Estimates for ideal, clean interfaces

At the ML-estimated r2SCAN+rVV10 level, a film of CsCl-type PrCd(100) on cubic HfB₁₂(100) shows a work of separation W_sep of 3.85 J m⁻².
At the ML-estimated r2SCAN+rVV10 level, P213 RhSi(110) on F-43m CdS(110) (remark: this method failed a lab check: work of separation) shows a work of separation W_sep of 1.03 J m⁻².
At the ML-estimated r2SCAN+rVV10 level, Pm-3m YAg(110) on P63/mmc Ti2InN(0001) shows a work of separation W_sep of 2.88 J m⁻².
At the ML-estimated r2SCAN+rVV10 level, a film of monoclinic TaSe₃(101̄) on fcc Pt(111) shows a work of separation W_sep of 1.05 J m⁻².
According to ML-estimated r2SCAN+rVV10, a film of AlB2-type YSi₂(101̄0) on tetragonal AgInSe₂(101) (remark: this method failed a lab check: work of separation) has a work of separation W_sep of 0.87 J m⁻².
According to ML-estimated r2SCAN+rVV10, a film of bcc Nb(110) on orthorhombic LaGaO₃(100) (remark: this method failed a lab check: work of separation) has a work of separation W_sep of 2.8 J m⁻².
At the ML-estimated r2SCAN+rVV10 level, a film of hexagonal Pt₂Si₃(0001) on monoclinic NbSe₃(101̄) shows a work of separation W_sep of 0.72 J m⁻².
According to ML-estimated r2SCAN+rVV10, a film of rhombohedral PdCoO₂(011̄2) on grossite CaAl₄O₇(100) (remark: this method failed a lab check: work of separation) has a work of separation W_sep of 0.8 J m⁻².